Estimated by a model fitted to DFT

{"compound": "ScS(100)/TaON(100)", "method": "ML-estimated r2SCAN+rVV10", "remark": "this method failed a lab check: work of separation", "work of separation [J/m2]": 1.61}
{"compound": "cubic TaN(100)/Rb2SnCl6(100)", "method": "ML-estimated r2SCAN+rVV10", "remark": "this method failed a lab check: work of separation", "work of separation [J/m2]": 0.41}
{"compound": "P-31m Ta2N(10-10) on C2/c Ta2O5(100)", "method": "ML-estimated r2SCAN+rVV10", "remark": "this method failed a lab check: work of separation", "work of separation [J/m2]": 2.6}
{"compound": "Zn(0001) on MoN(0001) (δ-MoN structure)", "method": "ML-estimated r2SCAN+rVV10", "remark": "this method has passed no lab check, and failed one on pairs that react", "work of separation [J/m2]": 1.97}
{"compound": "AgScSe2(10-12)/CaUO4(01-12)", "method": "ML-estimated r2SCAN+rVV10", "work of separation [J/m2]": 0.8}
{"compound": "Ir2Si(100)/Ru(10-11)", "method": "ML-estimated r2SCAN+rVV10", "work of separation [J/m2]": 4.84}
{"compound": "Sc2C(01-11)/NaTmS2(10-14)", "method": "ML-estimated r2SCAN+rVV10", "remark": "this method failed a lab check: work of separation", "work of separation [J/m2]": 1.24}
{"compound": "Yb(100)/Mo(100)", "method": "ML-estimated r2SCAN+rVV10", "work of separation [J/m2]": 2.38}
{"compound": "P213 RhSi(111) on Fm-3m Na2O(111)", "method": "ML-estimated r2SCAN+rVV10", "remark": "this method failed a lab check: work of separation", "work of separation [J/m2]": 1.52}
{"compound": "R-3m RbDyO2(0001) on P-3m1 Mg3Nb6O11(0001)", "method": "ML-estimated r2SCAN+rVV10", "work of separation [J/m2]": 1.1}
{"compound": "GdAlO3(100)/K2S(110)", "method": "ML-estimated r2SCAN+rVV10", "work of separation [J/m2]": 0.97}
{"compound": "Fd-3m LaRu2(110) on R-3c PrAlO3(11-20)", "method": "ML-estimated r2SCAN+rVV10", "remark": "this method failed a lab check: work of separation", "work of separation [J/m2]": 2.12}